non-crystalline SiO2–B2O3–P2O5–GeO2 (54.8 mol% SiO2, 19.9 mol% B2O3, 17.1 mol% P2O5, 8.2 mol% GeO2) / ML-r²SCAN (remark: a learned potential made the glass) / static relative permittivity ε_r: 4.15
Ga1 I4 Na1 (space group P2₁/c, monoclinic) / ML-r2SCAN+rVV10 / bulk modulus B_0: 10.9 GPa
Ba3 Cd2 O3 S2 (space group I-4, tetragonal) / ML-r²SCAN / electronic contribution to the dielectric constant from r2SCAN: 4.87
a-SiO₂/(Al,In)O_x/a-HfO₂ (interlayer with Al:In = 50:50 and 10.9×10¹⁴ cations cm⁻²) / ML-r²SCAN (remark: a learned potential made the glass; this method failed a lab check; the HfO2 is largely crystalline) / V_th shift: -0.015 V
Pt3 Sb1 (space group Pm-3m, cubic), (110)-oriented surface / an ML model of the study of adsorption in HSE06+D4 (starting from r2SCAN's structures) / H adsorption energy (HSE06+D4): -0.68 eV
non-crystalline La₀.₅₆Si₀.₄₁Ti₀.₀₃O₁.₄₂₈N₀.₁₉₅ / ML-r²SCAN (remark: a learned potential made the glass) / energy of formation per atom: -3.18 eV atom⁻¹
a-Lu₂Hf₂O₇/SiGe₃ heterojunction / ML-r2SCAN with hybrid band edges (remark: a learned potential made the glass; this method failed a lab check) / conduction-edge offset (Lu₂Hf₂O₇ minus SiGe₃): 2.54 eV
Mg1 Pd1 Zn1 (space group F-43m, cubic), (331)-oriented surface / ML-r²SCAN / γ_surf: 1.08 J/m2
Al₀.₉₃₇₅Ga₀.₀₆₂₅As₀.₃₇₅P₀.₆₂₅/In₀.₄₃₇₅Ga₀.₅₆₂₅As heterostructure on a (001) Hg₀.₅Zn₀.₅S substrate / ML-HSE06 + SOC (remark: this method failed a lab check) / ΔE_c (In₀.₄₃₇₅Ga₀.₅₆₂₅As relative to Al₀.₉₃₇₅Ga₀.₀₆₂₅As₀.₃₇₅P₀.₆₂₅): -0.20 eV
Au4 Cs1 Mg2 (space group P4/mmm, tetragonal) / ML-r²SCAN / estimated band gap E_g: 0.00 eV
Ag3 Ce1 Cl7 (space group Cm, monoclinic) / ML-r2SCAN+rVV10 / estimated band gap E_g: 0.56 eV
Ta4 Y1 Zr4 (space group C2/m, monoclinic) / ML-r²SCAN / shear modulus of elasticity: 36.5 GPa
AuOs/a-ZrO₂ stack / ML-r²SCAN (remark: a learned potential made the glass; this method failed a lab check) / effective work function (EWF): 4.62 eV
Al2 Cr2 Ga2 O9 (space group Pnnn, orthorhombic) / ML-HSE06 / optical dielectric constant: 3.64
TaNiIr (space group Pnma) / ML-r2SCAN, quasi-harmonic to first order / average linear CTE at room temperature (r2SCAN): 7.4 10⁻⁶/K
non-crystalline (HfO₂)₀.₆₁₅(Al₂O₃)₀.₂₈₂(TiO₂)₀.₁₀₃ / ML-r2SCAN+rVV10 (remark: a learned potential made the glass) / dens.: 6.75 g/cc
Co5 O12 Si4 (space group C2/c, monoclinic) / ML-r2SCAN+U / shear modulus of elasticity: 49.1 GPa
amorphous H41C16Al24O19 at 2.254 g/cm³ / ML-r2SCAN+rVV10 (remark: a learned potential made the glass) / Young's modulus E: 147 GPa
largely disordered Al₃Cd/a-HfO₂ stack / ML-r²SCAN (remark: a learned potential made the glass; this method failed a lab check) / effective work function (EWF): 3.47 eV
Ca1 Ge1 O4 Zn1 (space group Cmcm, orthorhombic) / ML-r2SCAN+U / effective hole mass: 2.10 m_0
Ga1 Pd2 Sr2 (space group Fdd2, orthorhombic), (010)-oriented surface / ML-RPBE / E_ads(H) from RPBE: -0.41 eV
Cu1 O3 Pr1 (space group R-3c, rhombohedral), (01-12)-oriented surface / ML-r2SCAN+U (remark: 4f levels left out) / ionization potential (IP): 5.80 eV
Ag3 Cs9 I6 Sb2 (space group R-3m, rhombohedral) / ML-r2SCAN+rVV10 / estimated band gap E_g: 1.66 eV
3C-SiC (110)–diplatinum silicide interface / ML-r²SCAN / interface energy per unit area: 1.66 J/m2